{"formula": "amorphous SiO2/HfO2 with an oxide layer of 75% Zr and 25% Li", "xc": "ML-r²SCAN", "remark": "a learned potential made the glass; this method failed a lab check; the HfO2 is largely crystalline", "threshold shift [V]": -0.36}
{"formula": "amorphous SiO2/HfO2 with an oxide layer of Y", "xc": "ML-r²SCAN", "remark": "a learned potential made the glass; this method failed a lab check; the HfO2 is largely crystalline", "threshold shift [V]": -0.39}
{"formula": "amorphous SiO2/HfO2 with an oxide layer of 50% Ga and 50% In", "xc": "ML-r²SCAN", "remark": "a learned potential made the glass; this method failed a lab check; the HfO2 is largely crystalline", "threshold shift [V]": -0.04}
{"formula": "amorphous SiO2/HfO2 stack with an oxide layer whose cations are 75% terbium and 25% scandium", "xc": "ML-r²SCAN", "remark": "a learned potential made the glass; this method failed a lab check; the HfO2 is largely crystalline", "threshold shift [V]": -0.36}
{"formula": "amorphous SiO2/HfO2 stack with an oxide layer whose cations are 75% scandium and 25% yttrium", "xc": "ML-r²SCAN", "remark": "a learned potential made the glass; this method failed a lab check; the HfO2 is largely crystalline", "threshold shift [V]": -0.19}
{"formula": "amorphous SiO2/HfO2 stack with an oxide layer whose cations are 50% dysprosium and 50% rubidium", "xc": "ML-r²SCAN", "remark": "a learned potential made the glass; this method failed a lab check; the HfO2 is largely crystalline", "threshold shift [V]": -1.20}
{"formula": "amorphous SiO2/HfO2 stack with an oxide layer whose cations are 50% strontium and 50% tungsten at a combined areal density of 10.9×10¹⁴ cm⁻²", "xc": "ML-r²SCAN", "remark": "a learned potential made the glass; this method failed a lab check; the HfO2 is largely crystalline", "threshold shift [V]": -0.66}
{"formula": "amorphous SiO2/HfO2 stack with an oxide layer whose cations are 75% lutetium and 25% boron", "xc": "ML-r²SCAN", "remark": "a learned potential made the glass; this method failed a lab check; the HfO2 is largely crystalline", "threshold shift [V]": -0.20}
{"formula": "amorphous SiO2/HfO2 stack with an oxide layer whose cations are 75% scandium and 25% tungsten", "xc": "ML-r²SCAN", "remark": "a learned potential made the glass; this method failed a lab check; the HfO2 is largely crystalline", "threshold shift [V]": -0.12}
{"formula": "amorphous SiO2/HfO2 with an oxide layer of 75% Ca and 25% Sc", "xc": "ML-r²SCAN", "remark": "a learned potential made the glass; this method failed a lab check; the HfO2 is largely crystalline", "threshold shift [V]": -0.69}
{"formula": "amorphous SiO2/HfO2 stack with an oxide layer whose cations are 75% gallium and 25% boron", "xc": "ML-r²SCAN", "remark": "a learned potential made the glass; this method failed a lab check; the HfO2 is largely crystalline", "threshold shift [V]": 0.10}
{"formula": "amorphous SiO2/HfO2 stack with an oxide layer whose cations are 75% promethium and 25% praseodymium", "xc": "ML-r²SCAN", "remark": "a learned potential made the glass; this method failed a lab check; the HfO2 is largely crystalline", "threshold shift [V]": -0.57}
{"formula": "amorphous SiO2/HfO2 stack with an oxide layer whose cations are 50% samarium and 50% molybdenum", "xc": "ML-r²SCAN", "remark": "a learned potential made the glass; this method failed a lab check; the HfO2 is largely crystalline", "threshold shift [V]": -0.32}
{"formula": "amorphous SiO2/HfO2 stack with an oxide layer whose cations are 50% vanadium and 50% zirconium", "xc": "ML-r²SCAN", "remark": "a learned potential made the glass; this method failed a lab check; the HfO2 is largely crystalline", "threshold shift [V]": -0.16}
{"formula": "amorphous SiO2/HfO2 stack with an oxide layer whose cations are 50% aluminum and 50% holmium at a combined areal density of 10.9×10¹⁴ cm⁻²", "xc": "ML-r²SCAN", "remark": "a learned potential made the glass; this method failed a lab check; the HfO2 is largely crystalline", "threshold shift [V]": -0.15}
{"formula": "amorphous SiO2/HfO2 stack with an oxide layer whose cations are 50% dysprosium and 50% indium", "xc": "ML-r²SCAN", "remark": "a learned potential made the glass; this method failed a lab check; the HfO2 is largely crystalline", "threshold shift [V]": -0.25}
{"formula": "amorphous SiO2/HfO2 stack with an oxide layer whose cations are 75% tungsten and 25% titanium", "xc": "ML-r²SCAN", "remark": "a learned potential made the glass; this method failed a lab check; the HfO2 is largely crystalline", "threshold shift [V]": -0.19}
{"formula": "amorphous SiO2/HfO2 with an oxide layer of 75% Sc and 25% B", "xc": "ML-r²SCAN", "remark": "a learned potential made the glass; this method failed a lab check; the HfO2 is largely crystalline", "threshold shift [V]": -0.13}
{"formula": "amorphous SiO2/HfO2 stack with an oxide layer whose cations are 75% calcium and 25% gallium", "xc": "ML-r²SCAN", "remark": "a learned potential made the glass; this method failed a lab check; the HfO2 is largely crystalline", "threshold shift [V]": -0.66}
{"formula": "amorphous SiO2/HfO2 stack with an oxide layer whose cations are 50% tin and 50% strontium", "xc": "ML-r²SCAN", "remark": "a learned potential made the glass; this method failed a lab check; the HfO2 is largely crystalline", "threshold shift [V]": -0.63}
{"formula": "a-SiO2/phosphorus oxide/a-HfO2 heterostructure with an interlayer cation sheet density of 3.6×10¹⁴ cm⁻²", "xc": "ML-r²SCAN", "remark": "a learned potential made the glass; this method failed a lab check; the HfO2 is largely crystalline", "threshold shift [V]": -0.48}
{"formula": "amorphous SiO2/HfO2 stack with an oxide layer whose cations are 50% barium and 50% uranium at a combined areal density of 3.6×10¹⁴ cm⁻²", "xc": "ML-r²SCAN", "remark": "a learned potential made the glass; this method failed a lab check; the HfO2 is largely crystalline", "threshold shift [V]": -0.60}
{"formula": "a-SiO2/neodymium oxide/a-HfO2 heterostructure with an interlayer cation sheet density of 3.6×10¹⁴ cm⁻²", "xc": "ML-r²SCAN", "remark": "a learned potential made the glass; this method failed a lab check; the HfO2 is largely crystalline", "threshold shift [V]": -0.57}
{"formula": "amorphous SiO2/HfO2 stack with an oxide layer whose cations are 75% neodymium and 25% scandium", "xc": "ML-r²SCAN", "remark": "a learned potential made the glass; this method failed a lab check; the HfO2 is largely crystalline", "threshold shift [V]": -0.49}
{"formula": "amorphous SiO2/HfO2 interface modified by a layer of tantalum oxide", "xc": "ML-r²SCAN", "remark": "a learned potential made the glass; this method failed a lab check; the HfO2 is largely crystalline", "threshold shift [V]": -0.22}
{"formula": "amorphous SiO2/HfO2 stack with an oxide layer whose cations are 50% gallium and 50% phosphorus", "xc": "ML-r²SCAN", "remark": "a learned potential made the glass; this method failed a lab check; the HfO2 is largely crystalline", "threshold shift [V]": -0.16}
{"formula": "amorphous SiO2/HfO2 with an oxide layer of 50% Al and 50% Sn", "xc": "ML-r²SCAN", "remark": "a learned potential made the glass; this method failed a lab check; the HfO2 is largely crystalline", "threshold shift [V]": 0.05}
{"formula": "amorphous SiO2/HfO2 stack with an oxide layer whose cations are 75% thorium and 25% tantalum", "xc": "ML-r²SCAN", "remark": "a learned potential made the glass; this method failed a lab check; the HfO2 is largely crystalline", "threshold shift [V]": -0.33}
{"formula": "amorphous SiO2/HfO2 stack with an oxide layer whose cations are 75% vanadium and 25% technetium", "xc": "ML-r²SCAN", "remark": "a learned potential made the glass; this method failed a lab check; the HfO2 is largely crystalline", "threshold shift [V]": -0.23}
{"formula": "amorphous SiO2/HfO2 stack with an oxide layer whose cations are 50% thulium and 50% yttrium", "xc": "ML-r²SCAN", "remark": "a learned potential made the glass; this method failed a lab check; the HfO2 is largely crystalline", "threshold shift [V]": -0.32}
{"formula": "amorphous SiO2/HfO2 with an oxide layer of Th", "xc": "ML-r²SCAN", "remark": "a learned potential made the glass; this method failed a lab check; the HfO2 is largely crystalline", "threshold shift [V]": -0.41}
{"formula": "amorphous SiO2/HfO2 with an oxide layer of 75% Mg and 25% Te", "xc": "ML-r²SCAN", "remark": "a learned potential made the glass; this method failed a lab check; the HfO2 is largely crystalline", "threshold shift [V]": -0.40}